According to ML-r2SCAN+rVV10 shifted to the HSE06 gap, CsCdCoSe3 [Cmcm] has a RI at 589 nm (along c) of 2.92.
At the ML-r2SCAN+rVV10 level, PbS4Sr3 [I4/mmm] shows a Poisson's ratio of 0.247.
At the ML-r2SCAN+U level, Zn4Cr5As2O18 [P3m1] shows a Debye temperature of 566 K.
According to ML-r2SCAN+rVV10, K2Pb2Se3 [R-3m] has a V/N of 32.3 Å³ per atom.
At the ML-r2SCAN+rVV10 shifted to the HSE06 gap level, C4F12P2 [P2_1/c] shows a long-wavelength birefringence of 0.086.
At the ML-DFT-r2SCAN level, AgAl31C32V64 [P-6m2] shows a ratio of absorption cross-section to particle volume for a small sphere suspended in water at wavelengths of 400 to 700 nm of 13.0 μm²/μm³.
At the ML-DFT-r2SCAN level, N3Nb2V2 [C2/m] shows a centroid of the phonon DOS of 369 1/cm.
At the ML-DFT-r2SCAN level, Sr4PPd2Rh16W [P4/mmm] shows a light transmittance τv of a 10 nm layer of 20.8 %.